Output of a DFT surrogate for materials that may not exist (not simulated directly).

crystal & space group & theory & formation energy [eV/atom] \\
\hline
Cs$_2$Ca$_3$Br$_8$ & C2/m & ML-r²SCAN+rVV10 & -2.24 \\